ML-HSE06 + spin-orbit coupling gives the interface of CdSSe (Se fraction 0.1875) with In0.375Ga0.625As0.375Sb0.625, (110) orientation, at the in-plane lattice constant of GaSb (remark: this method failed a lab check) a hole barrier from the first layer into the second of -1.61 eV. ML-HSE06 + spin-orbit coupling predicts that the interface of ZnSSe (Se fraction 0.875) with InGaAs (In fraction 0.4375), (001) orientation, at the in-plane lattice constant of GaAs (remark: this method failed a lab check) has a hole barrier from the first layer into the second of -1.09 eV. ML-HSE06 + spin-orbit coupling gives the interface of AlAsSb (Sb fraction 0.5) with GaAsP (P fraction 0.6875), (110) orientation, at the in-plane lattice constant of Al0.9375Ga0.0625P (remark: this method failed a lab check) a hole barrier from the first layer into the second of 0.71 eV. ML-HSE06 + spin-orbit coupling predicts that the interface of InGaP (In fraction 0.5) with InGaAs (In fraction 0.1875), (001) orientation, at the in-plane lattice constant of InP (remark: this method failed a lab check) has a hole barrier from the first layer into the second of -0.36 eV. ML-HSE06 + spin-orbit coupling predicts that Si0.59375Ge0.34375Sn0.0625/Si0.15625Ge0.84375 on Si0.375Ge0.625(001) (remark: this method failed a lab check) has a hole barrier from the first layer into the second of -0.30 eV. ML-HSE06 + spin-orbit coupling predicts that the interface of AlGaAs (Al fraction 0.125) with SiGe (Ge fraction 0.625), (001) orientation, at the in-plane lattice constant of Si (remark: this method failed a lab check) has a hole barrier from the first layer into the second of -0.26 eV. ML-HSE06 + spin-orbit coupling gives the interface of ZnCdSe (Zn fraction 0.625) with Hg0.25Zn0.25Cd0.1875Mg0.3125Se, (001) orientation, at the in-plane lattice constant of InP (remark: this method failed a lab check) a hole barrier from the first layer into the second of 0.06 eV. ML-HSE06 + spin-orbit coupling gives InP/In0.125Al0.875As0.9375P0.0625 on In0.9375Al0.0625P(001) (remark: this method failed a lab check) a hole barrier from the first layer into the second of -0.08 eV. ML-HSE06 + spin-orbit coupling gives the interface of GaP with AlAsSb (Sb fraction 0.875), (110) orientation, at the in-plane lattice constant of GaSb (remark: this method failed a lab check) a hole barrier from the first layer into the second of -0.04 eV. ML-HSE06 + spin-orbit coupling gives the interface of InAlN (In fraction 0.25) with AlGaN (Al fraction 0.0625), (0001) orientation, at the in-plane lattice constant of GaN (remark: this method failed a lab check) a hole barrier from the first layer into the second of -0.11 eV. ML-HSE06 + spin-orbit coupling predicts that the interface of Ge with AlP, (001) orientation, at the in-plane lattice constant of Al0.6875Ga0.3125P (remark: this method failed a lab check) has a hole barrier from the first layer into the second of 1.93 eV. ML-HSE06 + spin-orbit coupling gives the interface of InGaSb (In fraction 0.25) with In0.625Al0.1875Ga0.1875As0.125Sb0.875, (001) orientation, at the in-plane lattice constant of GaSb (remark: this method failed a lab check) a hole barrier from the first layer into the second of 0.06 eV. ML-HSE06 + spin-orbit coupling gives Hg0.625Cd0.375S/In0.0625Al0.9375As on GaAs(001) (remark: this method failed a lab check) a hole barrier from the first layer into the second of -0.34 eV. ML-HSE06 + spin-orbit coupling predicts that the interface of AlGaAs (Al fraction 0.625) with InAlAs (In fraction 0.625), (001) orientation, at the in-plane lattice constant of GaAs (remark: this method failed a lab check) has a hole barrier from the first layer into the second of -0.36 eV. ML-HSE06 + spin-orbit coupling gives the interface of InP with Hg0.125Cd0.3125Mg0.5625S, (001) orientation, at the in-plane lattice constant of Ge (remark: this method failed a lab check) a hole barrier from the first layer into the second of 1.42 eV. ML-HSE06 + spin-orbit coupling predicts that the interface of AlAs with In0.375Al0.625As0.875Sb0.125, (001) orientation, at the in-plane lattice constant of In0.5Al0.5As (remark: this method failed a lab check) has a hole barrier from the first layer into the second of -0.27 eV. ML-HSE06 + spin-orbit coupling gives the interface of Si0.34375Cu0.65625 with Si0.875Ge0.09375Sn0.03125, (001) orientation, at the in-plane lattice constant of Si0.5Ge0.5 (remark: this method failed a lab check) a hole barrier from the first layer into the second of 0.00 eV. ML-HSE06 + spin-orbit coupling predicts that GaSb/InAs0.125P0.5625Sb0.3125 on GaSb(001) (remark: this method failed a lab check) has a hole barrier from the first layer into the second of 0.43 eV. ML-HSE06 + spin-orbit coupling gives Cd0.125Zn0.875O/Al0.375Ga0.625N on Al0.1875Ga0.8125N(10−10) (remark: this method failed a lab check) a hole barrier from the first layer into the second of 0.43 eV. ML-HSE06 + spin-orbit coupling predicts that the interface of In0.1875Al0.0625Ga0.75As with AlAsP (P fraction 0.4375), (110) orientation, at the in-plane lattice constant of GaAs (remark: this method failed a lab check) has a hole barrier from the first layer into the second of 0.79 eV. ML-HSE06 + spin-orbit coupling gives the interface of InGaAs (In fraction 0.1875) with In0.125Ga0.875As0.375P0.625, (110) orientation, at the in-plane lattice constant of AlAs (remark: this method failed a lab check) a hole barrier from the first layer into the second of 0.29 eV. ML-HSE06 + spin-orbit coupling predicts that the interface of InAlAs (In fraction 0.1875) with GaAsSb (Sb fraction 0.3125), (001) orientation, at the in-plane lattice constant of In0.3125Al0.6875As (remark: this method failed a lab check) has a hole barrier from the first layer into the second of -0.77 eV. ML-HSE06 + spin-orbit coupling predicts that GaSb/Zn0.0625Cd0.5625Mg0.375Te on CdTe(001) (remark: this method failed a lab check) has a hole barrier from the first layer into the second of 1.10 eV. ML-HSE06 + spin-orbit coupling gives the interface of Si0.28125Ge0.65625Sn0.0625 with Si, (001) orientation, at the in-plane lattice constant of Ge (remark: this method failed a lab check) a hole barrier from the first layer into the second of 0.39 eV. ML-HSE06 + spin-orbit coupling predicts that the interface of In0.875Ga0.125As0.3125P0.6875 with ZnTe, (110) orientation, at the in-plane lattice constant of GaSb (remark: this method failed a lab check) has a hole barrier from the first layer into the second of -0.02 eV. ML-HSE06 + spin-orbit coupling gives the interface of GaP with InGaAs (In fraction 0.1875), (001) orientation, at the in-plane lattice constant of GaAs (remark: this method failed a lab check) a hole barrier from the first layer into the second of -0.36 eV. ML-HSE06 + spin-orbit coupling predicts that the interface of Al0.5625Ga0.4375As0.625Sb0.375 with Al0.5Ga0.5As0.125Sb0.875, (001) orientation, at the in-plane lattice constant of InP (remark: this method failed a lab check) has a hole barrier from the first layer into the second of -0.46 eV. ML-HSE06 + spin-orbit coupling gives the interface of In0.125Al0.5Ga0.375Sb with AlAsSb (Sb fraction 0.75), (001) orientation, at the in-plane lattice constant of In0.25Ga0.75As0.25Sb0.75 (remark: this method failed a lab check) a hole barrier from the first layer into the second of 0.39 eV. ML-HSE06 + spin-orbit coupling gives the interface of InGaP (In fraction 0.625) with AlAs, (001) orientation, at the in-plane lattice constant of InAs (remark: this method failed a lab check) a hole barrier from the first layer into the second of 0.10 eV. ML-HSE06 + spin-orbit coupling gives the interface of In0.125Al0.75Ga0.125N with GaN, (0001) orientation, at the in-plane lattice constant of GaAs (remark: this method failed a lab check) a hole barrier from the first layer into the second of -0.39 eV. ML-HSE06 + spin-orbit coupling predicts that the interface of InGaAs (In fraction 0.3125) with AlSb, (001) orientation, at the in-plane lattice constant of Zn0.5625Cd0.4375Te (remark: this method failed a lab check) has a hole barrier from the first layer into the second of 0.16 eV. ML-HSE06 + spin-orbit coupling gives In0.25Ga0.75As/Al0.4375Ga0.5625As0.75Sb0.25 on In0.375Al0.625As(001) (remark: this method failed a lab check) a hole barrier from the first layer into the second of -0.01 eV.